Approximate values: calculated results with some random noise added.

The approximate r²SCAN number for the binding energy (positive if they attract) (Ga_Mg(+1) + H_i(-1) → Ga_Mg–H_i(0)) of a complex of a H interstitial and a Ga atom occupying a Mg lattice site in MgO is about 1.44 eV.
The binding energy (positive if they attract) (C_Si(0) + C_Si(0) → C_Si–C_Si(0)) for C on Si's site next to C on Si's site in α-quartz SiO2 (P3221) (remark: C_Si–C_Si(0) may not be converged), according to approximate HSE06, is -0.31 eV.
Evaluating the binding energy (positive if they attract) (Sc_Al(0) + v_Al(-1) → Sc_Al–v_Al(-1)) for a complex of an Al monovacancy and a Sc atom occupying an Al lattice site in AlN (remark: Sc_Al–v_Al can rearrange into a lower defect; v_Al can rearrange into a lower defect) with approximate PBE0 gives about 0.4 eV.
As for a complex of a La monovacancy and a Hf atom occupying a La lattice site in A-La₂O₃ (remark: Hf_La–v_La(-4) may not be converged), the binding energy (positive if they attract) (Hf_La(-1) + v_La(-3) → Hf_La–v_La(-4)) with approximate PBE0 comes out at about 0.36 eV.
At the approximate r²SCAN level, the binding energy (positive if they attract) (Ca_Hf(-2) + Ta_Hf(+1) → Ca_Hf–Ta_Hf(-1)) for a complex of a Ta atom occupying a Hf lattice site and a Ca atom occupying a Hf lattice site in monoclinic HfO₂ (P2₁/c, no. 14) is 0.9 eV.
We consider a complex of a F interstitial and a vanadium atom occupying a Si lattice site in 4H-SiC, for which the approximate HSE06 binding energy (positive if they attract) (Fermi level at mid-gap) is about 0.84 eV.
As for a complex of an O atom occupying a N lattice site and an O atom occupying a N lattice site in AlN, the binding energy (positive if they attract) (Fermi level at the valence band's top) with approximate HSE06 comes out at -0.59 eV.
[approximate PBE0] The binding energy (positive if they attract) (Na_Mg(-1) + Sc_Mg(+1) → Na_Mg–Sc_Mg(0)) for Na on Mg's site next to Sc on Mg's site in MgO (Fm-3m) is 0.38 eV.
The predicted binding energy (positive if they attract) (Hf_Y(0) + Zr_Y(0) → Hf_Y–Zr_Y(0)) for a complex of a Zr atom occupying an Y lattice site and a Hf atom occupying an Y lattice site in cubic Y₂O₃ (Ia-3, no. 206), using approximate r²SCAN, is 0.4 eV.
The binding energy (positive if they attract) (Fermi level at the host's own trapped hole's level) obtained with approximate HSE06 for a complex of a Mg atom occupying a Zr lattice site and an Al atom occupying a Zr lattice site in monoclinic ZrO₂ (P2₁/c, no. 14) (remark: the host may rearrange around Al_Zr–Mg_Zr(+2); the host may rearrange around Al_Zr(+1); the host may rearrange around Mg_Zr(+2)) is about 0.5 eV.
The binding energy (positive if they attract) (Fermi level at the valence band's top) obtained with approximate HSE06 for a complex of a Cl atom occupying a Te lattice site and an Ag atom occupying a Cd lattice site in CdTe is 0.7 eV.
In this work, the binding energy (positive if they attract) (P_C(+1) + Sc_Si(-1) → P_C–Sc_Si(0)) for a complex of a Sc atom occupying a Si lattice site and a P atom occupying a C lattice site in 4H-SiC at the approximate HSE06 level is 0.9 eV.
For a complex of a Cd atom occupying a Ga lattice site and a Be atom occupying a Ga lattice site in GaN, we find the approximate r²SCAN binding energy (positive if they attract) (Be_Ga(-1) + Cd_Ga(0) → Be_Ga–Cd_Ga(-1)) to be 0.03 eV.
With approximate HSE06, the binding energy (positive if they attract) (Al_Zr(-1) + H_i(+1) → Al_Zr–H_i(0)) for a complex of a H interstitial and an Al atom occupying a Zr lattice site in monoclinic ZrHfO₄ (Pc, no. 7, ordered alloy) is about 1.02 eV.
Checked the approximate r²SCAN binding energy (positive if they attract) (Al_Ga(0) + Zn_Ga(+1) → Al_Ga–Zn_Ga(+1)) for Al on Ga's site next to Zn on Ga's site in beta-Ga2O3 (C2/m) and got about 0.27 eV.
The approximate HSE06 functional places the binding energy (positive if they attract) (Ga_Sn(-1) + Ga_Sn(-1) → Ga_Sn–Ga_Sn(-2)) for a complex of a Ga atom occupying a Sn lattice site and a Ga atom occupying a Sn lattice site in α-SnO (P4/nmm, no. 129) at -0.13 eV.
With the approximate HSE06 functional, the binding energy (positive if they attract) (Fermi level at mid-gap) for a complex of a Ti atom occupying a Hf lattice site and an Al atom occupying a Hf lattice site in baddeleyite-type HfO₂ works out to 0.4 eV.
